To the reader: each result here is what a machine-learned model estimates the named functional would give, not a calculation or measurement. Some random noise has been added.

For reference, the surrogate HSE06 binding energy (drop in energy from two distant neutral defects to one neutral pair) for bulk 2H-MoS2 with Y on the Mo sublattice sitting right next to Be at a site normally held by Mo is 0.1 eV.
Within surrogate HSE06, the pair binding energy (energy of the isolated neutral defects minus that of the neutral pair) for one vanadium atom in an interstitial position and substitutional Pd on the Zn site in adjacent positions in the wurtzite ZnO lattice comes to about 3.79 eV.
As for a single Cr interstitial immediately neighbouring the Au interstitial in hexagonal La2O3, the pair stabilization energy (energy saved by combining two neutral defects into a neutral complex) with surrogate HSE06 comes out at 3.7 eV.
In the case of a single Ba atom replacing B and the Fe_i defect side by side in zinc-blende BAs (remark: all defects neutral), the defect-defect binding energy from surrogate HSE06 is 2.6 eV.
For reference, the surrogate HSE06 pairwise binding energy for the W_i defect paired with the Mo_C substitutional defect at nearest-neighbour distance in C (remark: all defects neutral) is 4.7 eV.
In surrogate HSE06, the neutral-pair binding energy (positive when the pair is more stable than its separate neutral parts) associated with Cu on the Zr sublattice and a vacancy left by a missing Si atom side by side in zircon, ZrSiO4 is about 1.3 eV.
For a system consisting of the nearest-neighbour configuration of the As_F substitutional defect and the O-on-F substitution in fluorite CaF2, the surrogate HSE06 association energy (energy released on pairing, with all species neutral) is 2.7 eV.
What does surrogate HSE06 give for the binding energy (separated minus paired, all defects neutral) of a vacant Al site with Cr at an interstitial site as its nearest neighbour in LaAlO3 (R-3c)? 10.6 eV.
Result for the C-on-O substitution and substitutional Cd on the Al site side by side in α-Al2O3, surrogate HSE06 level, neutral-pair binding energy: 0.6 eV.
Note that the surrogate HSE06 pair binding energy for Re at a site normally held by Si immediately neighbouring an extra Co atom between lattice sites in hafnon, HfSiO4 (remark: all defects neutral) is about 5.3 eV.
Within the surrogate HSE06 approximation, the neutral-pair binding energy (positive when the pair is more stable than its separate neutral parts) for a pair of adjacent defects in wurtzite ZnO comprising one Pd atom in an interstitial position and one Cu atom in an interstitial position takes the value about 1.6 eV.
The short answer is that the surrogate HSE06 defect-defect binding energy for the 1NN complex of a single Zn atom replacing W with one S atom in an interstitial position in bulk 2H-WSe2 (remark: all defects neutral) is 0.8 eV.
We consider an interstitial S atom directly beside Sc at an interstitial site in zinc-blende GaAs, for which the surrogate HSE06 binding energy (drop in energy from two distant neutral defects to one neutral pair) is about 1.5 eV.
For the defect-defect binding energy of Na at an interstitial site and one S atom in an interstitial position on neighbouring sites in bulk 2H-MoS2 (remark: all defects neutral), surrogate HSE06 yields 0.7 eV.
For the pair dissociation energy (energy needed to split the neutral pair into isolated neutral defects) for a pair of adjacent defects in monolayer MoSe2 comprising a single F adatom and Co substituting for Mo, the surrogate HSE06 value is about 2.0 eV.
Modelling a single Fe interstitial immediately neighbouring interstitial Mn in anatase TiO2 with surrogate HSE06, one finds that the neutral-pair binding energy is 0.0 eV.
